Estimated by a model fitted to DFT

## Al2O3, Y in interstitial configuration in charge state +3, θ-phase
estimated r2SCAN results
energy barrier for diffusion (excluding formation): 1.35 eV

## BeO in P63mc, -2 state of Be-site Sr with an adjacent Be vacancy, wurtzite
surrogate r2SCAN results
migration energy: 2.88 eV

## cuprite Cu2O, interstitial Zr atoms with charge +2
surrogate r2SCAN results
migration enthalpy: 0.82 eV

## Si2N2O in Cmc21, S migration by the vacancy mechanism, orthorhombic, on N's site, paired with a vacancy of N, charge -2
surrogate r2SCAN results
migration barrier: 4.64 eV

## TiC, Pd_C–V_C complex, rock-salt
ML-estimated r2SCAN results
migration barrier: 4.45 eV

## rhombohedral YOF, +1 state of Cr_i
ML-predicted r2SCAN results
long-range migration barrier: 1.87 eV

## SiC in F-43m, Ti(i)^0, 3C
surrogate r2SCAN results
migration barrier: 2.18 eV

## GaN in P63mc, interstitial O diffusion, wurtzite, charge +2
ML-predicted r2SCAN results
migration enthalpy: 1.91 eV

## CaF2, N_F bound to a nearest-neighbour F vacancy in charge state -1, fluorite-type
ML-estimated r2SCAN results
migration barrier: 1.42 eV

## AlAs in F-43m, interstitial Zn with charge 0, zinc-blende
estimated r2SCAN results
energy barrier for diffusion (excluding formation): 0.85 eV

## quartz-type GeO2, +1 state of interstitial Pd
surrogate HSE06 results
migration enthalpy: 0.35 eV

## Ge in Fd-3m, Hf(Ge) diffusing via V(Ge) in the -1 charge state, diamond-cubic
surrogate r2SCAN results
energy barrier for diffusion (excluding formation): 1.6 eV

## MgO, substitutional P on the Mg sublattice diffusing with a Mg vacancy in the -1 charge state, rock-salt
ML-estimated HSE06 results
kinetic barrier to long-range diffusion: 2.73 eV

## ZnTe in F-43m, vacancy-mediated S diffusion, zinc-blende, on Te's site, paired with a vacancy of Te, charge +2
ML-estimated r2SCAN results
activation energy for migration: 1.41 eV

## BAs, Zr_int [+1], zinc-blende
ML-r2SCAN results
energy barrier for diffusion (excluding formation): 2.99 eV

## C in Fd-3m, Fe migration by the interstitial mechanism, diamond-cubic, charge +2
ML-estimated HSE06 results
kinetic barrier to long-range diffusion: 2.03 eV